A fitted model's guesses for known or invented materials (not first-principles results)

monoclinic Ba2 Ir1 O6 Sr1 [C2/m], (010)-oriented surface, from the bulk band edges; ML-r²SCAN; ionization potential (IP) 4.29 eV
cubic Br3 C1 Eu2 Na1 O2 [Fd3̄m], (100)-oriented surface, from the bulk band edges; ML-r²SCAN; ionization potential (IP) 3.30 eV